# Surrogate-model predictions for materials that may not exist

## monolayer ZrNCl on an In(001) electrode
ML-r2SCAN+rVV10 with HSE06 band edges results
remark: this method failed a lab check
n-type SBH: 0.18 eV

## monolayer SnO on a ZrSiSe electrode
ML-r2SCAN+rVV10 with HSE06 band edges results
remark: this method failed a lab check
n-type SBH: 2.33 eV